Provenance: each value below was estimated by a machine-learned model emulating the named method, and none was calculated or measured. Some random noise has been added.

Here the interstitial binding energy (relative to the existing neutral cluster and a distant neutral interstitial, positive if bound) for a dopant-vacancy complex of composition BV in Si after capturing the Na interstitial is given by estimated DFT-HSE06 as 3.2 eV.
Q: What is the estimated DFT-r2SCAN relaxed film-substrate work of separation for TiAl(101)/polar orthorhombic hafnia-structured HfO2(210) with S impurities at 9.6e14 cm⁻² between film and substrate (remark: not checked against measurements)? A: about 1.0 J/m2.
For the E_bind for neutral pair from neutral constituents (positive = bound) for the Sb–Si complex (SbO–SiO) in tetragonal germanium oxide, the estimated DFT-HSE06 value is -1.13 eV.
We consider Ca on Si's site next to interstitial Fe in diamond cubic Si (Fd-3m), for which the estimated DFT-HSE06 complex binding energy (neutral defects, > 0 is attractive) is 2.7 eV.
Going by estimated DFT-HSE06, the binding energy (positive if they attract) (between neutral defects) for N on Si's site next to Re on Si's site in diamond cubic Si (Fd-3m) should be 2.0 eV.
With estimated DFT-HSE06, the Eb for neutral pair from neutral constituents (> 0 is attractive) for the Ag(i)–H(As) pair in gallium arsenide (GaAs) is 2.7 eV.
In this work, the segregation energy for an interstitial F atom at the plane of contact between Ti3Rh5 and SiGe(110) (remark: an idealized interface) at the estimated DFT-r2SCAN level is -1.1 eV.
Estimated work of adhesion (energy per area to part the interface into relaxed surfaces, leaving the impurity where the energy is lower) for NiAl(110) deposited over Zr at a coverage of 0.25 ML on LaScO3(100) (remark: not checked against measurements) (estimated DFT-r2SCAN): 1.09 J/m2.
Using estimated DFT-HSE06, we find that the binding energy (positive if they attract) (between neutral defects) for C on Ge's site next to S on Ge's site in zinc-blende SiGe (F-43m, an ordered alloy) is 0.6 eV.
What does estimated DFT-HSE06 give for the binding energy for neutral defects (positive = bound) of bromine incorporated on the nitrogen sublattice next to an oxygen interstitial defect in β-Si₃N₄ (P6₃/m)? about 5.4 eV.
Q: What is the estimated DFT-HSE06 complex binding energy (positive means attraction) for neutral defects for a pair made of an interstitial tungsten atom and an oxygen atom occupying a silicon lattice site in zincblende SiGe (chemically ordered alloy)? A: 2.12 eV.
For the minimum segregation energy (interface minus semiconductor interior, at the most favourable site) for an extra vanadium atom between lattice sites located at the Ge(111)/PtSi boundary (remark: an idealized interface), the estimated DFT-r2SCAN value is -1.80 eV.
The bulk-to-interface segregation energy obtained with estimated DFT-r2SCAN for Te substituting for Ge at an interface site in the Nb5Si3/Ge(111) stack (remark: an idealized interface) is -2.6 eV.
Estimated r²SCAN+rVV10 puts the relaxed separation work for Sn(100)/Mo2N(100) with 6.0 B atoms per square nanometre between film and substrate (remark: this method has passed no lab check, and failed one on pairs that react) at 1.50 J/m2.
The estimated DFT-HSE06 interstitial binding energy (relative to the existing neutral cluster and a distant neutral interstitial, positive if bound) for a single Al3V defect in Ge after capturing a single F interstitial is 3.5 eV.
For reference, the estimated DFT-r2SCAN relaxed film-substrate work of separation for W2C(111) coated with Ag(111), with 7.1 atoms of F per square nanometre at the boundary (remark: not checked against measurements) is 0.27 J/m2.
The estimated DFT-HSE06 E$_{bind}$ (positive = bound) for neutral defects for interstitial W next to interstitial Cu in tetragonal GeO$_{2}$ is 0.1 eV.
Next is Bi(0001) in contact with LaScO3(010) across an interface containing C at a dose of 6.9e14 cm^-2 (remark: not checked against measurements), where estimated DFT-r2SCAN puts the work of separation at 0.1 J/m2.
